Predictions of a model fitted to DFT for real and hypothetical materials (not calculations)

With ML-r2SCAN+D3, we obtain for amorphous Si11Ge12Te77 (remark: a learned potential made the glass) a formation energy per atom of 0.06 eV atom⁻¹. With ML-r2SCAN with hybrid band edges, we obtain for amorphous Tm₀.₈Al₀.₂O₁.₅/Ge (remark: a learned potential made the glass; this method failed a lab check; 4f levels left out) a conduction band offset (CBO, barrier for electrons) of 2.80 eV. With ML-r2SCAN+rVV10 with HSE06 band edges, we obtain for Co(0001) on NaF(001) (rock salt structure) an electron Schottky barrier of 4.14 eV. With ML-r2SCAN+D4, we obtain for YSc₂Tl₃N₂ (yttrium scandium thallium nitride) [P3̄1m] a shear modulus of 41.6 GPa. With ML-r2SCAN+U, we obtain for MnZrF₆ (manganese hexafluorozirconate) [Pm] a mh* of 20.3 m_0. Calculations on TiPt₈ on a Si(111) substrate, with segregated S with ML-r2SCAN with HSE06 band edges (remark: this method failed a lab check) yield an electron Schottky barrier of 0.56 eV. With ML-r2SCAN with HSE06's shift, we obtain for amorphous Se₀.₄₈As₀.₃₈S₀.₁₄ (remark: a learned potential made the glass; this method failed a lab check) a predicted optical band gap Eg from the Tauc plot of 1.63 eV. With ML-HSE06 with spin–orbit coupling, we obtain for the AlP/Ga₀.₃₁₂₅Al₀.₆₈₇₅P interface, strained to Ge (001) (remark: this method failed a lab check) an Ev(AlP) - Ev(Al₀.₆₈₇₅Ga₀.₃₁₂₅P) of -0.20 eV. With ML-r2SCAN+rVV10, we obtain for amorphous Ta₀.₄₅In₀.₃₄Ga₀.₂₁O₁.₉₅ (remark: a learned potential made the glass) a formation energy per atom of -2.50 eV atom⁻¹. Calculations on VB on a Si(111) substrate, with segregated La with ML-r2SCAN meta-GGA yield an interfacial energy σ of 1.48 J/m^2. With ML-BEEF-vdW, on RPBE's structures, we obtain for the (100) surface of Ga3AlAs4 [P-43m] a BEEF-vdW adsorption energy of CO of -0.16 eV. Calculations on Na₂CuAs₂W₂O₁₃ [Cm] (300 K) with ML-r2SCAN meta-GGA yield a κ_lat without phonon-isotope scattering of 1.58 W/m-K. Calculations on amorphous Se₀.₇₅Ge₀.₁₅Si₀.₁ with ML-HSE06 hybrid DFT (remark: a learned potential made the glass) yield a predicted gap without tail states of 2.47 eV. With ML-r2SCAN+rVV10, we obtain for amorphous boron zirconium oxynitride (B₀.₉₂Zr₀.₀₈O₀.₆₁₆N₀.₆₁₆) (remark: a learned potential made the glass) a density of 2.45 g cm⁻³. With an ML model of the study of a defect (r2SCAN+rVV10, against HSE06's band edges), we obtain for interstitial H in IrSbTe [P213] (remark: further charges may be stable) a defect formation enthalpy at mid-gap EF under the growth conditions most favourable to the defect of 1.18 eV. Calculations on CuAlGeO₄ [P4₁22] with ML-HSE06 with spin-orbit coupling where it matters yield a me* of 0.40 m_0. With ML-PBEsol+U, we obtain for Ca₂HfO₄ (calcium hafnium oxide) [Pbca] an optical dielectric constant of 3.98. Calculations on the SrHf₀.₂₅Zr₀.₇₅O₃/BaTi₀.₅Zr₀.₅O₃ interface, strained to CaHfO₃ (001) with an ML model of a dielectric-dependent hybrid with spin–orbit coupling (remark: this method failed a lab check) yield an Ev(SrZr₀.₇₅Hf₀.₂₅O₃) - Ev(BaZr₀.₅Ti₀.₅O₃) of -0.35 eV. With ML-r2SCAN+D3, we obtain for amorphous As₀.₅₆Te₀.₃₉Sb₀.₀₅ (remark: a learned potential made the glass) a formation energy per atom of 0.12 eV atom⁻¹. Calculations on amorphous Ge19.9Si16.2O47.3N16.6 with ML-r2SCAN with HSE06's shift (remark: a learned potential made the glass; this method failed a lab check) yield a predicted optical band gap Eg from the Tauc plot of 4.21 eV. Calculations on amorphous Zr₀.₉₅Al₀.₀₅O₁.₉₈ with ML-r2SCAN+rVV10 (remark: a learned potential made the glass) yield a density of 5.43 g cm⁻³. Calculations on bcc Li(110) deposited on cubic LaPb₃(110) with ML-r2SCAN+rVV10 (remark: this method failed a lab check) yield an interfacial work of separation of 1.45 J/m^2. Calculations on K₆Nb₄GeAs₅ [Ibam] with ML-r2SCAN meta-GGA yield a formation energy of -0.59 eV atom⁻¹. With ML-r2SCAN+rVV10 with HSE06 band edges, we obtain for carbon replacing selenium (C_{Se}) in Ag₂GaAlSe₄ (silver gallium aluminum selenide) [I4̄] (defect formation energy minimized over growth conditions) (remark: further charges may be stable) a formation energy with the Fermi level at midgap of 3.59 eV. Calculations on Ca₃Zn₃InGaN₂ [P4mm] with ML-r2SCAN meta-GGA yield a resistivity ρ at 300 K of 22.0 uOhm cm. With ML-r2SCAN+rVV10, we obtain for Lu₂VSe (lutetium vanadium selenide) [R3̄m] a formation energy of -0.84 eV atom⁻¹. Calculations on intermetallic Zr₂PdRhBi₂ [P3m1] with ML-r2SCAN meta-GGA yield a predicted energy band gap of 0.00 eV. Calculations on amorphous Zn55W30In15 oxide with ML-r2SCAN+rVV10 (remark: a learned potential made the glass) yield a formation energy per atom of -1.91 eV atom⁻¹. Calculations on the (010) intermetallic SrAl₉Pd₃ surface [C2/m] with an ML model of the study of adsorption in HSE06+D4 (starting from r2SCAN's structures) yield a ΔE_ads of O (HSE06-D4) of -2.31 eV. With ML-HSE06 hybrid DFT, we obtain for Tl₁₆Si₈S₅O₃₅ [P1̄] an optical dielectric constant of 3.58. With ML-PBE0, we obtain for Sr3PrMg8(ITe4)8 [P3] a formation energy of -0.74 eV atom⁻¹. With ML-r2SCAN+rVV10, we obtain for Fm-3m Al(100) on P63/mmc SrAgP(10-10) (remark: this method failed a lab check) an interfacial work of separation of 1.12 J/m^2.